Estimated by a model fitted to DFT

## elemental silicon, Bi–Ag defect pair (Bi_Si–Ag_Si)
surrogate HSE results
remark: shallow levels aren't counted
trap level E_t − E_v (0/-): 0.74 eV

## ordered Hf0.5Zr0.5O2 (Pc, No. 7), P–Mg defect pair (P_O–Mg_Hf), alloy with ordered site occupancy
ML-estimated HSE results
binding energy for Mg_Hf^2- + P_O^5+ → (Mg_Hf–P_O)^3+ (energy released on pairing): 3.46 eV

## magnesia, Y–As defect pair (Y_Mg–As_O)
ML-estimated HSE results
remark: shallow levels aren't counted
trap level E_t − E_v (3+/2+): 0.8 eV

## bixbyite scandium(III) oxide, W hopping between interstitial positions, q=+6
ML-estimated r²SCAN results
migration barrier: 2.33 eV

## hafnium orthosilicate (I4_1/amd, No. 141), Sc–Na defect pair (Sc_Si–Na_Hf)
ML-predicted HSE results
binding energy for Na_Hf^+ + Sc_Si^0 → (Na_Hf–Sc_Si)^+ (energy released on pairing): 1.04 eV

## aluminium nitride, O–Fe defect pair (O_N–Fe_Al)
ML-estimated HSE results
binding energy for Fe_Al^- + O_N^- → (Fe_Al–O_N)^2- (energy released on pairing): 0.65 eV

## rhombohedral lanthanum aluminum oxide (R-3c, No. 167), Zr–Sn defect pair (Zr_Al–Sn_La)
ML-predicted HSE results
binding energy for Sn_La^+ + Zr_Al^+ → (Sn_La–Zr_Al)^2+ (energy released on pairing): 0.12 eV

## beta-gallia, Ga–Ag defect pair (Ga_i–Ag_Ga)
ML-estimated HSE results
binding energy for Ag_Ga^- + Ga_i^3+ → (Ag_Ga–Ga_i)^2+ (energy released on pairing): 2.28 eV

## A-lanthanum(III) oxide, Cu–C defect pair (Cu_La–C_O)
surrogate HSE results
binding energy for Fermi energy at mid-gap (energy released on pairing): 3.35 eV

## 2H-tungsten(IV) selenide, N–Mg defect pair (N_Se–Mg_W)
surrogate HSE results
binding energy for Fermi energy at the conduction band edge (energy released on pairing): -0.83 eV

## hexagonal boron nitride, C–Ba defect pair (C_B–Ba_B)
estimated HSE results
binding energy for Ba_B^- + C_B^- → (Ba_B–C_B)^2- (energy released on pairing): 0.8 eV

## zircon (ZrSiO4), Mg–Al defect pair (Mg_Zr–Al_Si)
ML-estimated HSE results
binding energy for neutral pair from neutral constituents (energy released on pairing): 0.79 eV

## α-aluminium oxide, Mn–Y defect pair (Mn_i–Y_Al)
estimated HSE results
remark: shallow levels aren't counted
trap depth E_c − E_t (+/0): 2.77 eV

## 4H-carborundum, Ti–K defect pair (Ti_C–K_Si)
estimated HSE results
binding energy for neutral pair from neutral constituents (energy released on pairing): 2.7 eV

## monoclinic HfO2 (P21/c), Na on Hf's site next to Ti on Hf's site
ML-estimated HSE results
binding energy for Fermi level at the host's own trapped hole's level (energy released on pairing): 0.17 eV

## zinc(II) oxide, Nb–Cl defect pair (Nb_Zn–Cl_O)
ML-estimated HSE results
binding energy for Cl_O^+ + Nb_Zn^2+ → (Cl_O–Nb_Zn)^3+ (energy released on pairing): -1.19 eV

## tetragonal strontium titanium oxide (I4/mcm, No. 140), Ti–Br defect pair (Ti_O–Br_O)
surrogate HSE results
binding energy for Fermi energy at the conduction band edge (energy released on pairing): 0.18 eV

## sphalerite (zinc(II) sulfide), F–F defect pair (F_S–F_S)
ML-estimated HSE results
binding energy for F_S^- + F_S^+ → (F_S–F_S)^0 (energy released on pairing): 1.19 eV

## tetragonal zirconium oxide, C hopping between interstitial positions, q=+4
ML-predicted r²SCAN results
migration barrier: 1.33 eV

## GaAs (F-43m), W migration by the interstitial mechanism, zinc-blende, charge 0
estimated r²SCAN results
migration barrier: 1.24 eV

## rutile titania, Be–Nb defect pair (Be_i–Nb_Ti)
ML-HSE results
remark: shallow levels aren't counted
trap level E_t − E_v (3+/+): 3.06 eV

## wurtzite beryllia, Au hopping between interstitial positions, q=+1
surrogate r²SCAN results
migration barrier: 0.75 eV

## zinc(II) selenide, Cu–Ta defect pair (Cu_i–Ta_Zn)
ML-predicted HSE results
remark: shallow levels aren't counted
trap level E_t − E_v (2+/+): 1.72 eV

## C (Fd-3m), S on C's site next to interstitial N
estimated HSE results
binding energy for Fermi energy at the valence band edge (energy released on pairing): -0.37 eV

## alpha-quartz silicon dioxide (P3_221, No. 154), S–Hf defect pair (S_O–Hf_Si)
ML-HSE results
binding energy for Fermi energy at the valence band edge (energy released on pairing): 2.55 eV

## indium gallium zinc oxide (P2/m, No. 10), Mg–Al defect pair (Mg_In–Al_Zn), alloy with ordered site occupancy
estimated HSE results
binding energy for neutral pair from neutral constituents (energy released on pairing): 2.84 eV

## bixbyite In2O3 (Ia-3), Ca on In's site next to interstitial F
ML-HSE results
binding energy for Ca_In^- + F_i^- → (Ca_In–F_i)^2- (energy released on pairing): -0.02 eV

## Y3Al5O12 (Ia-3d), Te migration by the interstitial mechanism, garnet, charge 0
ML-r²SCAN results
migration barrier: 0.77 eV

## hcp titanium, migration of the Mn_Ti–V_Ti pair
ML-estimated r²SCAN results
migration barrier: 0.73 eV

## disilicon dinitride oxide (Cmc2_1, No. 36), Na–K defect pair (Na_i–K_i)
ML-HSE results
remark: shallow levels aren't counted
trap level E_t − E_v (0/2-): 6.35 eV

## SnO2 (P42/mnm), Ti migration by the interstitial mechanism, rutile, charge +2
surrogate r²SCAN results
migration barrier: 1.21 eV

## α-SnO (P4/nmm), C on Sn's site next to Fe on Sn's site
estimated HSE results
binding energy for neutral pair from neutral constituents (energy released on pairing): 0.22 eV